Surrogate-model predictions

Crystal	Case	Functional	Remark	Transition level above valence band (+1/0) [eV]
α-aluminum oxide	cadmium on the aluminum site complexed with the oxygen self-interstitial	ML-predicted HSE06	shallow levels aren't counted	0.82